The numbers that follow are not calculations or measurements: all are machine-learned estimates of what the specified method would give. Some random noise has been added.

Property: binding energy (neutral pair from neutral constituents, isolated defects minus complex); system: the Nb_Hf-Auᵢ associate in monoclinic HfO₂ (P2₁/c, monoclinic); estimated hybrid DFT (HSE06) value: about 3.1 eV.
Next is a pair made of N at an interstitial site and Sn at a substitutional site in diamond-cubic germanium (No. 227), where estimated hybrid DFT (HSE06) puts the binding energy E_b for neutral defects (energy cost of separating the pair) at 0.3 eV.
The interfacial work of separation that estimated r²SCAN+rVV10 assigns to a layer of Al(001) on a substrate of Ti-terminated TiB2(0001) with 9.5 atoms of aluminum per square nanometre sandwiched between them (remark: this method has passed no lab check, and failed one on pairs that react) is 2.36 J m⁻².
The interfacial dopant segregation energy obtained with estimated DFT (r2SCAN) for an interface between Sc (hcp) and SiGe(100) containing a single sodium interstitial (remark: an idealized interface) is -1.6 eV.
According to estimated DFT (r2SCAN), the solute segregation energy (energy with the dopant at its preferred interface site less that with it in the semiconductor) for an interstitial manganese atom at the interface that Si(100) forms with a-AlO1.29N0.14 (remark: an idealized interface; a learned potential made the glass) equals -0.1 eV.
Estimated dopant segregation energy (positive if the dopant prefers the semiconductor interior to every interface site) for an extra cobalt atom between lattice sites at the interface of Si(111) with an overlayer of VRh3 (remark: an idealized interface) (estimated DFT (r2SCAN)): -1.84 eV.
